Machine-learning estimates, not calculations

{"compound": "Co(0001) bonded to IrO2(101)", "method": "estimated r²SCAN+rVV10", "remark": "this method has passed no lab check, and failed one on pairs that react", "ideal work of separation [J m⁻²]": 3.27}
{"compound": "Cu3Au(111) bonded to Ta2Si(101)", "method": "estimated r²SCAN+rVV10", "remark": "this method has passed no lab check, and failed one on pairs that react", "ideal work of separation [J m⁻²]": 3.54}
{"compound": "tetragonal MgF2(110) on cubic ZnS(110)", "method": "estimated r²SCAN+rVV10", "ideal work of separation [J m⁻²]": 0.34}
{"compound": "hexagonal V2AlC(0001) on rhombohedral LaCuO2(01-12)", "method": "estimated r²SCAN+rVV10", "remark": "this method failed a lab check: work of separation", "ideal work of separation [J m⁻²]": 2.72}
{"compound": "Al(111) bonded to TeO2(101)", "method": "estimated r²SCAN+rVV10", "remark": "this method failed a lab check: a work of adhesion's change between two substrates", "ideal work of separation [J m⁻²]": 2.55}
{"compound": "monoclinic GdTaO4(001) on orthorhombic NdGaO3(001)", "method": "estimated r²SCAN+rVV10", "ideal work of separation [J m⁻²]": 2.12}
{"compound": "hexagonal NaO(10-10) on tetragonal CdSnAs2(101)", "method": "estimated r²SCAN+rVV10", "ideal work of separation [J m⁻²]": 0.75}
{"compound": "cubic HfRu(110) on cubic CoSb3(110)", "method": "estimated r²SCAN+rVV10", "remark": "this method failed a lab check: work of separation", "ideal work of separation [J m⁻²]": 2.79}
{"compound": "Pm-3m TbHg(110) on Pnma TiSi(001)", "method": "estimated r²SCAN+rVV10", "ideal work of separation [J m⁻²]": 2.3}
{"compound": "Fm-3m Co(111) on Fm-3m NaCl(100)", "method": "estimated r²SCAN+rVV10", "remark": "this method failed a lab check: work of separation", "ideal work of separation [J m⁻²]": 0.47}
{"compound": "cubic PbS(111) on trigonal HfS2(0001)", "method": "estimated r²SCAN+rVV10", "ideal work of separation [J m⁻²]": 0.24}
{"compound": "RuAl(110) bonded to Ni2B(101)", "method": "estimated r²SCAN+rVV10", "remark": "this method has passed no lab check, and failed one on pairs that react", "ideal work of separation [J m⁻²]": 4.42}